A fitted model's guesses for materials that may not exist.

Compound  Space group  Theory  Largest longitudinal piezoelectric voltage constant [mV m/N]
AuCuGa2S4  I-4  ML-r²SCAN  31
La2AgAlS5  Cmc21  ML-r2SCAN+rVV10 and r2SCAN  58
H3NaO5Te  Pna21  ML-r²SCAN  92
Ag3PSe2Te2  Pmn21  ML-r²SCAN  103
CaFe2O(BiO3)2  R32  ML-r2SCAN+U and HSE06  40
Al2Na2O10Si3  Fdd2  ML-r²SCAN  136
PuTl2Pb3Se7  P21  ML-r2SCAN+rVV10 and r2SCAN  52
BaBi3Fe3GeO12  Ama2  ML-r2SCAN+U and HSE06  77
CsO19P5Sn3  Cm  ML-r²SCAN  34
TlH2PO3  Pna21  ML-r²SCAN  88
Ga2GeLi2O6  Fdd2  ML-r²SCAN  119
Cu4O4SSe3Y4  P4mm  ML-r²SCAN  14
HgMgSe4Zn2  I-42m  ML-r2SCAN+rVV10 and r2SCAN  38
Ag2MgSnTe4  Pc  ML-r2SCAN+rVV10 and r2SCAN  43
As4SeTl4Zn  R3m  ML-r²SCAN  26
lithium zinc vanadate  Pna21  ML-r²SCAN  87
Ge2LiN3  Cmc21  ML-r²SCAN  29
Be4CdS5  P3m1  ML-r²SCAN  32
BaF8SrZn2  I-4  ML-r²SCAN  53
ordered Ge0.3125Si0.6875  P1  ML-r²SCAN  0
Mg2S5ScY  Cmc21  ML-r2SCAN+rVV10 and r2SCAN  80
AsS4Tl3  P63  ML-r²SCAN  190
Cu2Ge3MnNa2O10  Pc  ML-r2SCAN+U and HSE06  36
KLiNaPS4  I-4  ML-r2SCAN+rVV10 and r2SCAN  175
BrCaLiO4  P-42m  ML-r²SCAN  29
LiSi2Sb3  Cmc21  ML-r²SCAN  22
Cr5HfO14Y3  P321  ML-r²SCAN  10
GeNaP  P63mc  ML-r2SCAN+rVV10 and r2SCAN  50
AgP5  Pna21  ML-r²SCAN  40
LiGe2As3  Cmc21  ML-r²SCAN  19
Mg4Zn2Sn3Ge3P12  P2  ML-r²SCAN  13
InIr2SbTi2  I-42d  ML-r²SCAN  34